{"compound": "I4/mmm Mn3Ga(112) on R-3c Zr3O(0001)", "method": "ML-r²SCAN+rVV10", "remark": "this method failed a lab check", "work of separation [J m⁻²]": 3.8}
{"compound": "P21/m TiS3(001) on R-3m Sb2Te3(0001)", "method": "ML-r²SCAN+rVV10", "remark": "this method failed a lab check", "work of separation [J m⁻²]": 0.3}
{"compound": "half-Heusler TmNiSb (110) with a cubic Ca (111) overlayer", "method": "ML-r²SCAN+rVV10", "remark": "this method failed a lab check", "work of separation [J m⁻²]": 1.6}
{"compound": "antiperovskite Ti3InN (111) with a bcc Li (100) overlayer", "method": "ML-r²SCAN+rVV10", "remark": "this method failed a lab check", "work of separation [J m⁻²]": 2.0}
{"compound": "rock-salt KF (100) with a trigonal Tm2O2S (01-11) overlayer", "method": "ML-r²SCAN+rVV10", "remark": "this method failed a lab check", "work of separation [J m⁻²]": 0.5}
{"compound": "hexagonal ScAl3C3 (0001) with a hexagonal ZnO (10-10) overlayer", "method": "ML-r²SCAN+rVV10", "remark": "this method failed a lab check", "work of separation [J m⁻²]": 2.5}
{"compound": "P-3m1 La2O3(0001) on Fm-3m LaTe(100)", "method": "ML-r²SCAN+rVV10", "remark": "this method failed a lab check", "work of separation [J m⁻²]": 0.9}
{"compound": "orthorhombic Bi2S3 (100) with a monoclinic SrSiO3 (10-1) overlayer", "method": "ML-r²SCAN+rVV10", "remark": "this method failed a lab check", "work of separation [J m⁻²]": 0.5}
{"compound": "cubic Ca3BiN (110) with a monoclinic V2O5 (001) overlayer, fit 2", "method": "ML-r²SCAN+rVV10", "remark": "this method failed a lab check", "work of separation [J m⁻²]": 1.9}
{"compound": "monoclinic Al2O3 (100) with a rhombohedral PdCoO2 (01-12) overlayer", "method": "ML-r²SCAN+rVV10", "remark": "this method failed a lab check", "work of separation [J m⁻²]": 1.5}
{"compound": "tetragonal HfO2 (101) with a tetragonal YSi2 (001) overlayer", "method": "ML-r²SCAN+rVV10", "remark": "this method failed a lab check", "work of separation [J m⁻²]": 0.9}
{"compound": "Fm-3m NaCl(100) on R-3m KDyS2(10-11)", "method": "ML-r²SCAN+rVV10", "remark": "this method failed a lab check", "work of separation [J m⁻²]": 0.3}
{"compound": "cubic Li3Sb (110) with a cubic CaS (100) overlayer, fit 2", "method": "ML-r²SCAN+rVV10", "remark": "this method failed a lab check", "work of separation [J m⁻²]": 0.5}
{"compound": "P4/mmm K2PdCl4(001) on Pnma Ru4Si3(001)", "method": "ML-r²SCAN+rVV10", "remark": "this method failed a lab check", "work of separation [J m⁻²]": 0.5}
{"compound": "C2/m Ta2Te3(20-1) on Fm-3m NaBr(100), fit 2", "method": "ML-r²SCAN+rVV10", "remark": "this method failed a lab check", "work of separation [J m⁻²]": 0.2}
{"compound": "cubic BaSnO3 (110) with a hexagonal InN (10-10) overlayer", "method": "ML-r²SCAN+rVV10", "remark": "this method failed a lab check", "work of separation [J m⁻²]": 1.5}
{"compound": "orthorhombic Cu2CdGeS4 (010) with a cubic TiPtGe (100) overlayer", "method": "ML-r²SCAN+rVV10", "remark": "this method failed a lab check", "work of separation [J m⁻²]": 1.6}
{"compound": "Fm-3m LuN(100) on Pm-3m BaSnO3(110)", "method": "ML-r²SCAN+rVV10", "remark": "this method failed a lab check", "work of separation [J m⁻²]": 1.2}
{"compound": "β′-NbRu (101) with a cubic KZnF3 (100) overlayer", "method": "ML-r²SCAN+rVV10", "remark": "this method failed a lab check", "work of separation [J m⁻²]": 1.9}
{"compound": "Fd-3m TiW(110) [bcc (110)] on Pnma LaInO3(100)", "method": "ML-r²SCAN+rVV10", "remark": "this method failed a lab check", "work of separation [J m⁻²]": 3.3}
{"compound": "tetragonal BaWO4 (001) with a cubic Ti2C (100) overlayer", "method": "ML-r²SCAN+rVV10", "remark": "this method failed a lab check", "work of separation [J m⁻²]": 1.7}
{"compound": "monoclinic Ba3As14 (001) with a δ-Ni2Si (001) overlayer", "method": "ML-r²SCAN+rVV10", "remark": "this method failed a lab check", "work of separation [J m⁻²]": 1.7}
{"compound": "R-3m MoB2(01-12) on I4/mcm Mo5Si3(110)", "method": "ML-r²SCAN+rVV10", "remark": "this method failed a lab check", "work of separation [J m⁻²]": 4.5}
{"compound": "Cmc21 Al4CO4(010) on Fm-3m GeTe(100)", "method": "ML-r²SCAN+rVV10", "remark": "this method failed a lab check", "work of separation [J m⁻²]": 0.6}